Estimates for ideal, clean interfaces

ML-r²SCAN+rVV10 gives the Pm-3m CoAl(110)/P-3m1 Pr$_2$O$_3$(01-11) interface (remark: this method failed a lab check: work of separation) an interfacial work of separation of 1.39 J/m².

ML-r²SCAN+rVV10 predicts that the P-3m1 Rb$_2$PtC$_2$(10-10)/Pnma Ba$_3$GeO(010) interface has an interfacial work of separation of 0.56 J/m².

ML-r²SCAN+rVV10 predicts that the Fm-3m HfC(100)/Pm-3m BaMoO$_3$(100) interface has an interfacial work of separation of 1.92 J/m².

ML-r²SCAN+rVV10 gives the Fm-3m Pt(111)/I4/mmm Sr$_4$As$_2$O(101) interface (remark: this method failed a lab check: work of separation) an interfacial work of separation of 2.2 J/m².

ML-r²SCAN+rVV10 gives the Fm-3m Ni(100)/R-3 CaSnO$_3$(10-14) interface (remark: this method failed a lab check: work of separation) an interfacial work of separation of 1.72 J/m².

ML-r²SCAN+rVV10 gives the Fm-3m LiF(100)/R-3m TlSbTe$_2$(11-20) interface an interfacial work of separation of 0.24 J/m².

ML-r²SCAN+rVV10 predicts that Cr(110) on a KCl(001) substrate (remark: this method failed a lab check: a work of adhesion's change between two substrates) has an interfacial work of separation of 0.5 J/m².

ML-r²SCAN+rVV10 gives the Pm-3m Fe$_4$N(100)/Fm-3m PaN(100) interface an interfacial work of separation of 3.41 J/m².

ML-r²SCAN+rVV10 predicts that C2/m CuAl(11-2) on Fm-3m Na2Te(110) (remark: this method failed a lab check: work of separation) has an interfacial work of separation of 0.8 J/m².

ML-r²SCAN+rVV10 gives the Fm-3m YH$_2$(111)/P6$_3$/mmc AuSn(10-11) interface an interfacial work of separation of 1.63 J/m².

ML-r²SCAN+rVV10 predicts that the Fm-3m Rh(100)/P4/mbm Mo$_3$B$_2$(100) interface has an interfacial work of separation of 5.41 J/m².

ML-r²SCAN+rVV10 predicts that Pm-3n Mo3Ga(111) on R-3m SmSI(0001) (remark: this method failed a lab check: work of separation) has an interfacial work of separation of 0.87 J/m².

ML-r²SCAN+rVV10 gives the I-42m Cu$_2$HgSiTe$_4$(110)/F-43m TiCoSb(110) interface an interfacial work of separation of 1.48 J/m².

ML-r²SCAN+rVV10 gives the P3$_2$21 SiO$_2$(10-10)/R-3m RbTbS$_2$(10-14) interface an interfacial work of separation of 1.46 J/m².

ML-r²SCAN+rVV10 gives the Pm-3m HoHg(110)/R-3c Ti$_2$O$_3$(0001) interface an interfacial work of separation of 2.46 J/m².

ML-r²SCAN+rVV10 predicts that the Pm-3m Cu$_3$Au(100)/P2$_1$/m PbTi$_3$O$_7$(100) interface (remark: this method failed a lab check: work of separation) has an interfacial work of separation of 1.05 J/m².

ML-r²SCAN+rVV10 gives I41/a HfGeO4(001) on R-3c IrF3(10-14) an interfacial work of separation of 1.99 J/m².

ML-r²SCAN+rVV10 predicts that RuAl(110) on a Sr-terminated SrHfO$_3$(010) substrate (remark: this method failed a lab check: a work of adhesion's change between two substrates) has an interfacial work of separation of 0.95 J/m².

ML-r²SCAN+rVV10 gives the Pnma SrNbO$_3$(010)/P4/nmm CaHI(001) interface (remark: this method failed a lab check: work of separation) an interfacial work of separation of 0.78 J/m².

ML-r²SCAN+rVV10 predicts that the P6$_3$/mmc MoSe$_2$(0001)/F-43m AlSb(110) interface has an interfacial work of separation of 0.2 J/m².

ML-r²SCAN+rVV10 predicts that the P6$_3$/mmc Mo$_2$GaC(0001)/Im-3m Na(110) interface has an interfacial work of separation of 1.53 J/m².

ML-r²SCAN+rVV10 gives the P2$_1$/c XeF$_3$(11-1)/Fm-3m PbS(100) interface an interfacial work of separation of 1.17 J/m².

ML-r²SCAN+rVV10 predicts that the P6$_3$/mmc NiSb(10-11)/P4/nmm BaHfN$_2$(001) interface (remark: this method failed a lab check: work of separation) has an interfacial work of separation of 1.44 J/m².

ML-r²SCAN+rVV10 gives the Fd-3m LaRh$_2$(100)/I4$_1$/a SrWO$_4$(001) interface (remark: this method failed a lab check: work of separation) an interfacial work of separation of 1.14 J/m².